# Learned estimates of DFT results for materials that may not exist (not first-principles results)

Compound	Symmetry	Case	Functional	Remark	Result
AgMg(110) on Mo2N(101) (anti-anatase structure)	-	-	ML-r²SCAN+rVV10	this method failed a lab check	contact angle 6 degrees
Mg2Si3O8	C2/c	at 300 K	ML-r²SCAN	-	median free path (heat carriers) 26 nm
ZnH4C4O4	C2/c	-	ML-r²SCAN	-	vibrational free energy (200 K) 171 meV/atom
BaZn(CO<sub>3</sub>)<sub>2</sub>	P2<sub>1</sub>/c, monoclinic	-	ML-r²SCANh	-	net magnetic moment 0.00 μB per atom
Ca<sub>2</sub>Y<sub>3</sub>Al<sub>30</sub>Ag<sub>30</sub>	Immm, orthorhombic	-	ML-r²SCAN	-	interband ε2 (1.25 eV) 36
K<sub>2</sub>AgBiCl<sub>6</sub>	Fm-3m, cubic	-	ML-HSE06	-	predicted least direct gap with spin-orbit coupling 3.1 eV
YNi<sub>9</sub>Si<sub>3</sub>	C2/m, monoclinic	-	ML-r²SCAN	-	resistivity times mean free path 16 ×10⁻¹⁶ Ω m²
CaNb2O3(PO4)2	R-3c	-	ML-r²SCAN + SOC	-	valence spin splitting coefficient α 0.000 eV Å